Surrogate-model predictions

With ML-predicted HSE06, we obtain for a fluorine atom occupying a carbon site paired with an extra, interstitial beryllium atom in 4H-SiC (P63mc) a stabilization energy of the pair in F_C(-1) + Be_i(0) → F_C–Be_i(-1) of 2.37 eV.

Calculations on a Cr atom at an interstitial site paired with a K atom at an interstitial site in polar orthorhombic HfO2 with estimated HSE06 (remark: shallow levels aren't counted) yield a (+5/+4) level measured from the valence band maximum of 1.12 eV.

Calculations on Zr at a site normally held by Al adjacent to an extra F atom between lattice sites in α-Al2O3 (R-3c) with ML-predicted HSE06 (remark: shallow levels aren't counted) yield a transition level above valence band (-1/-2) of 7.71 eV.